Estimates, from a fitted model

For each compound: ML-estimated θ_D [K]; ML-estimated formation enthalpy [eV/atom]
ZnTa4Se8 = 222, -0.89
NdCu0.4Te1.2O0.8 = 226, -2.11
CsH4Li2NO8Se2 = 264, -1.24
Sc3AgC = 463, -0.60
Sn0.9Ge0.1 = 205, -0.03
HN3NbV = 625, -0.86
Bi12W = 109, 0.07
P6/mmm Al9BaNi2 = 433, -0.38
Co3NaO12Ru4 = 512, -1.27
CsF3Mg = 324, -3.56
P6/mmm Ti0.2Mo0.8B1.97 = 816, -0.53
Sr2CuTe0.73W0.27O6 = 398, -2.25
BHNaO9P2Sb = 400, -2.19
Bi4Nb3Ni3 = 225, -0.16
YbRu6P4 = 377, -0.76
Mg1.84Cd0.16Sn = 301, -0.23
CuLaSb = 275, -0.84
Fe0.14Ni0.86Zr2 = 225, -0.34
SeTi4Zn2 = 379, -0.53
Fe1.7Ir0.3 = 380, -0.04
CaNi = 279, -0.10
Im-3 Os4P12Sr = 500, -0.61
CaO6RhSr3 = 395, -2.64
AuMoNb2 = 274, -0.10
I4/mmm YMn2GaAs = 325, -0.68
MnBiPt = 171, -0.34
Cu4Ga4LuRb = 240, -0.28
N3NbTaZr = 595, -1.48
Ba5Ga4Ir5 = 151, -0.48
AlNi6Si = 495, -0.45
Sr7B3O9F5 = 365, -3.45
Ge3LaRe = 253, -0.51